Estimated by a model fitted to DFT

MgB₂(0001) (P6/mmm) on a TlBiTe₂(0001) (R3̄m) substrate was studied in ML-estimated r2SCAN+rVV10 (remark: this method failed a lab check: work of separation), where its work of separation equals 0.7 J/m².

LaScO₃(100) (Pnma) on a LaGaO₃(100) (Pnma) substrate was studied in ML-estimated r2SCAN+rVV10, where its work of separation equals 3.03 J/m².

WSi₂(001) (I4/mmm) on a W₂C(010) (Pbcn) substrate was studied in ML-estimated r2SCAN+rVV10, where its work of separation equals 4.58 J/m².

Lu(101̄0) (P6₃/mmc) on a BaGeO₃(001) (P2₁2₁2₁) substrate was studied in ML-estimated r2SCAN+rVV10 (remark: this method failed a lab check: work of separation), where its work of separation equals 1.53 J/m².

Within ML-estimated r2SCAN+rVV10, CeO₂(111) (Fm3̄m) on a PbTe(100) (Fm3̄m) substrate is found to have a work of separation of 0.56 J/m².

Within ML-estimated r2SCAN+rVV10, Cu₃Al(001) (Pmmn) on a ThIr₅(101̄0) (P6/mmm) substrate is found to have a work of separation of 4.32 J/m².

HfTe₂(0001) (P3̄m1) on a Rb₂SnCl₆(111) (Fm3̄m) substrate was studied in ML-estimated r2SCAN+rVV10 (remark: this method failed a lab check: work of separation), where its work of separation equals 0.22 J/m².

Ir₂P(111) (Fm3̄m) on an YTaO₄(010) (P2/c) substrate was studied in ML-estimated r2SCAN+rVV10 (remark: this method failed a lab check: work of separation), where its work of separation equals 0.92 J/m².

HfTe₃(001) (P2₁/m) on a Li₂S(111) (Fm3̄m) substrate was studied in ML-estimated r2SCAN+rVV10 (remark: this method failed a lab check: work of separation), where its work of separation equals 0.33 J/m².

Within ML-estimated r2SCAN+rVV10, HfRu(110) (Pm3̄m) on a Hf(0001) (P6₃/mmc) substrate is found to have a work of separation of 4.2 J/m².

TiSb₂(101) (I4/mcm) on a Si(111) (Fd3̄m) substrate was studied in ML-estimated r2SCAN+rVV10 (remark: this method failed a lab check: work of separation), where its work of separation equals 1.98 J/m².

Within ML-estimated r2SCAN+rVV10, Hf₃AlN(010) (Cmcm) on an InSb(110) (F4̄3m) substrate (remark: this method failed a lab check: work of separation) is found to have a work of separation of 2.48 J/m².

Within ML-estimated r2SCAN+rVV10, P4/mmm TiAl(001) on I-43m Ca4Al6O13(100) (remark: this method failed a lab check: work of separation) is found to have a work of separation of 2.01 J/m².

Within ML-estimated r2SCAN+rVV10, Sb₂Te(0001) (P3̄m1) on a Dy₂O₂Te(101) (I4/mmm) substrate (remark: this method failed a lab check: work of separation) is found to have a work of separation of 0.33 J/m².

Within ML-estimated r2SCAN+rVV10, Pt₂Ge(101̄0) (P6̄2m) on a SrTiN₂(001) (P4/nmm) substrate (remark: this method failed a lab check: work of separation) is found to have a work of separation of 1.36 J/m².

MnAl(001) (P4/mmm) on a NiSb(0001) (P6₃/mmc) substrate was studied in ML-estimated r2SCAN+rVV10, where its work of separation equals 3.62 J/m².